Ca3PtCu3 [C2/m] by ML-r2SCAN -> estimated E_gap 0.00 eV